Approximate values from a learned model for materials that may not exist (not calculations)

Calculations on AlSiHfTiO<sub>x</sub> glass (Al:Si:Hf:Ti = 37:28:24:11) with ML-r2SCAN (remark: a learned potential made the glass) yield a static k value of 9.9. Calculations on SnZnSiO<sub>x</sub> glass (Sn:Zn:Si = 43:39:18) with ML-r2SCAN (remark: a learned potential made the glass) yield a static k value of 12.3.